Formula & Space group & Case & Method & Remark & Trap level E$_{t}$ − E$_{v}$ (-1/0) [eV] \\
\hline
Ba$_{2}$La$_{2}$NbAs$_{5}$ & Pmc2$_{1}$ & point defect V$_{\mathrm{As}}$ & ML-hybrid DFT (HSE06) & further charges may be stable & 0.9 \\